Rough figures, taken from calculations and perturbed at random

{"formula": "alpha-CaF2", "case": "oxygen–vacancy complex (O_F–V_F)", "xc": "approximate HSE06", "(0/-1) defect level above the top of the valence band [eV]": 7.84}
{"formula": "β-Si3N4", "sg": "P63/m", "case": "oxygen–silicon complex (O_N–Si_N)", "xc": "approximate HSE06", "(-1/-2) defect level above the top of the valence band [eV]": 4.17}